Be₂OS (P4̄m2); ML-DFT-r2SCAN; r2SCAN electronic dielectric constant: 4.14
Zn₃Be₄O₇ (P2₁); ML-DFT-r2SCAN; r2SCAN electronic dielectric constant: 3.42
a-Ge–Te–Se (44 at.% Ge, 42 at.% Te and 14 at.% Se); ML-r2SCAN+rVV10 (remark: a learned potential made the glass); formation energy per atom (E_form): 0.01 eV per atom
ErAu2 on SiGe(001); ML-DFT-r2SCAN; energy per unit interface area: 0.63 J/m²
La2Rh2In (Immm); ML-PBEsol with spin–orbit coupling; room-temperature resistivity: 95 uOhm cm
tantalum diboride (101̄1) (P6/mmm)/lanthanum aluminate (101̄4) (R3̄c) interface; ML-r2SCAN+rVV10 (remark: this method failed a lab check); work of separation per unit area: 1.44 J/m²
Sc₃AsSe₃ (P2₁/m), (1 0 3) surface; ML-DFT-r2SCAN; E_ads(F) from r2SCAN: -0.82 eV
LiF4 (C2/c), (11-1) surface, from the bulk band edges; ML-r2SCAN+U+rVV10; E_vac − E_VBM: 9.46 eV
NiB on GaSb(110); ML-DFT-r2SCAN; energy per unit interface area: 0.70 J/m²
Zr3Ga2 on Si(111), with segregated Ca; ML-r2SCAN with HSE06 band edges (remark: this method failed a lab check); ΦBn: 0.29 eV
SrRh₄As₁₂ (Im3̄); ML-DFT-r2SCAN; plasma energy ħω_p: 2.21 eV
NaZnHP₂O₇ (P1̄), (0 0 1) surface; ML-DFT (LDA); E_vac − E_VBM: 7.41 eV
In₀.₆₈₇₅Al₀.₃₁₂₅As–gallium antimonide heterointerface on InP(001); ML-HSE06 with spin–orbit coupling (remark: this method failed a lab check); valence band lineup (first layer measured from the second layer): -0.97 eV
tantalum monoboride contact to aluminum antimonide (001); ML-DFT-r2SCAN; energy per unit interface area: 1.96 J/m²
amorphous N53Pb28Al19 oxide; ML-r2SCAN+rVV10 (remark: a learned potential made the glass); formation energy per atom (E_form): -1.59 eV per atom
amorphous Si52Mg29Al19 oxide; ML-DFT-r2SCAN (remark: a learned potential made the glass); formation energy per atom (ΔEf): -2.96 eV per atom